Calculated results with some random noise added

approximate HSE06 run on bixbyite In2O3 in Ia-3, F on the O sublattice with C occupying one O site as its nearest neighbour (remark: C_O–F_O(+7) may not be converged; the host may rearrange around C_O–F_O(+5); C_O–F_O(+5) may not be converged) finished: transition level above valence band (+7/+5) = 0.75 eV
approximate HSE06 run on rhombohedral LaAlO3 in R-3c, Si on Al's site next to Sr on La's site finished: ε(+1/0) referenced to the valence band edge = 0.12 eV
approximate HSE06 run on wurtzite GaN, Mn on Ga's site next to P on N's site finished: energy of the 0/-1 transition below the conduction band bottom = 0.83 eV
approximate r2SCAN run on fcc Ni, substitutional Zn on the Ni sublattice diffusing with a Ni vacancy finished: rate-limiting migration barrier (in all three dimensions) = 1.26 eV
approximate HSE06 run on monoclinic HfO2 in P21/c, complex of sulfur in place of one oxygen atom and sulfur on the oxygen site (remark: a level of S_O–S_O may be missing) finished: association energy for S_O(0) + S_O(+2) → S_O–S_O(+2) = 1.4 eV
approximate HSE06 run on theta-Al2O3, H_i-H_i complex finished: pair binding energy at total charge +2 = -0.35 eV
approximate HSE06 run on hexagonal La2O3 in P-3m1, Ge_La-Y_La pair finished: neutral complex dissociation energy = 0.03 eV
approximate HSE06 run on 4H-SiC, O_C-V_Si pair (remark: v_Si can rearrange into a lower defect) finished: binding energy (positive if they attract) (Fermi level at the valence band's top) = 2.16 eV